Values estimated by a neural network for possibly hypothetical materials (not first-principles results)

[ML-r²SCAN] a-WAlSiOx (W:Al:Si = 58:28:14) (remark: a learned potential made the glass): static dielectric constant = 7.19
[ML-PBEsol] (021)-oriented Ti₅In surface (#65): work function = 3.80 eV
[ML-r2SCAN+rVV10] a-NbZrLaOx (Nb:Zr:La = 52:33:15) (remark: a learned potential made the glass): Young's modulus = 93 GPa
[ML-r²SCAN] (103)-oriented La₃Ac surface (#139): surface energy = 0.73 J/m²
[ML-r2SCAN+U and HSE06] Fe(SeO₄)F (#15): electronic permittivity = 3.32
[ML-r2SCAN with HSE06's shift] amorphous Zr39La31C30 oxide (remark: a learned potential made the glass; this method failed a lab check): predicted Tauc gap = 5.27 eV
[ML-r²SCAN] aluminium (#194), Ga in dilute solid solution: heat of solution from its element = 0.36 eV
[ML-r2SCAN+rVV10] Ba₂YbPCl₃ (#147): mean electron mass = 0.64 electron masses
[ML-r2SCAN with HSE06's shift] a-Si-B-Al-O-N (cation ratio Si:B:Al = 60:24:16, N/(N+O) = 0.49) (remark: a learned potential made the glass; this method failed a lab check): predicted Tauc gap = 5.13 eV
[ML-r²SCAN] Sc in Cu at 650 K: free energy of segregation to grain boundaries = -0.81 eV
[ML-r²SCAN] Zr₃InCN (#164), neutral v_N, μ_N at the N-rich limit: defect formation energy = 4.30 eV
[ML-r²SCAN] a-LaSiMgOx (La:Si:Mg = 47:28:25) (remark: a learned potential made the glass): formation energy = -3.34 eV/atom
[ML-r2SCAN with HSE06 band edges] lanthanum copper oxyselenide (#129), Fe_La, in the growth limit that most favours this defect (remark: further charges may be stable): formation energy with Fermi level in mid gap = 1.07 eV
[ML-r2SCAN+rVV10] (010)-oriented C₁₄H₉CuN₆S surface (#2): surface energy = 0.15 J/m²
[ML-r²SCAN] AuPb2 on ZnSe(110): interface energy = 0.49 J/m²
[ML-r2SCAN+rVV10] tin (100) deposited on copper aluminum ditelluride (110) (remark: this method failed a lab check): work of separation = 0.52 J/m²
[an ML model of the study of adsorption in HSE06+D4 (starting from r2SCAN's structures)] (211)-oriented Ca₂Sc₇Al₄Pd₈ surface (#136): adsorption energy of H2O by HSE06+D4 = -1.16 eV
[ML-r2SCAN+D3] amorphous Si23Ge8Se69 (remark: a learned potential made the glass): formation energy = -0.32 eV/atom
[ML-r²SCAN] largely disordered Lu3Ti on amorphous Al2O3 (remark: a learned potential made the glass; this method failed a lab check): effective work function = 3.30 eV
[ML-r2SCAN+rVV10 with HSE06 band edges] silicon (110)/molybdenum trioxide (100) heterostructure: valence offset (film less substrate) = 2.43 eV
[ML-r²SCAN] TiNbVIr₉ (#156), neutral Va_Nb, μ_Nb at the Nb-rich limit: defect formation energy = 4.55 eV
[ML-r2SCAN+rVV10] palladium (111) bonded to nickel disilicide (110) (remark: this method failed a lab check): work of separation = 4.11 J/m²
[ML-r2SCAN+rVV10] monolayer hafnium diselenide/Ti₂CCl₂ interface: unrelaxed work of separation = 0.24 J/m²
[ML-r2SCAN+rVV10] CaMo3Se4 (P-1), neutral Se vacancy, Se-rich: defect formation energy = 3.46 eV